Compound & Theory & Remark & Conduction band offset ΔEc (positive if lower in Al0.875Ga0.125As) [eV] \\
\hline
AlxGa1−xAs (x = 0.875)/InxGa1−xP (x = 0.4375) heterojunction (substrate: Ge(110)) & ML-HSE06 + SOC & this method failed a lab check & 0.02 \\